Properties predicted by machine learning for known or invented materials:

We ran ML-r2SCAN on Zr4V15Zn5W16 (space group R3m) and found that its degree of spin polarization of the current is -1 %.

When Fe<sub>3</sub>CoZn (space group Cm) is calculated with ML-r2SCAN, the degree of spin polarization of the current is 86 %.